| compound | space group | functional | hole mass [m_e] |
|---|---|---|---|
| C5H5Br2N3 | No. 51 | ML-DFT (r2SCAN) | 2.78 |
| Sr6TaHg3HSe11 | No. 9 | ML-r2SCAN+rVV10 | 2.97 |
| Cs2TlGa3F12 | No. 9 | ML-DFT (r2SCAN) | 11.4 |
| NiGeO2 | No. 1 | ML-r2SCAN+U | 2.12 |
| Bi3MnNb12O36 | No. 8 | ML-DFT (r2SCAN) | 14.7 |
| KInAs | No. 12 | ML-r2SCAN+rVV10 | 0.70 |
| CdGeAsP | I212121 | ML-r2SCAN+rVV10 | 0.296 |
| SbPSe4 | No. 15 | ML-r2SCAN+rVV10 | 0.93 |
| Cs4Li5Tl15Br24 | No. 71 | ML-r2SCAN+rVV10 | 1.03 |
| C26H18Br2N2Ni | P-1 | ML-r2SCAN+rVV10 | 11.1 |
| Ba8DyLu3Nb4O24 | No. 166 | ML-DFT (r2SCAN) | 2.85 |
| Ba2MgBiAs | No. 36 | ML-r2SCAN+rVV10 | 0.49 |
| sulfuric acid (H2SO4) | No. 14 | ML-r2SCAN+rVV10 | 10.3 |
| praseodymium cobaltite (PrCoO3) | No. 62 | ML-r2SCAN+U | 3.2 |
| Y6S11 | P2/c | ML-r2SCAN+rVV10 | 0.94 |
| Sr2BiBO4F2 | No. 71 | ML-DFT (r2SCAN) | 1.28 |
| Tl3Mo2O6F3 | No. 194 | ML-DFT (r2SCAN) | 1.78 |
| BaMgZr2O6 | No. 123 | ML-DFT (r2SCAN) | 1.76 |
| RbMg2Zn2As3 | No. 166 | ML-r2SCAN+rVV10 | 0.53 |
| K2Mg2UMnCl12 | No. 5 | ML-r2SCAN+U+rVV10 | 34 |
| CH7N7O4 | No. 7 | ML-r2SCAN+rVV10 | 12.2 |
| Ba3CaGeN4 | No. 14 | ML-DFT (r2SCAN) | 3.09 |
| AlSiAsS | No. 156 | ML-r2SCAN+rVV10 | 0.49 |
| Sr(N3)F | No. 11 | ML-DFT (r2SCAN) | 3.9 |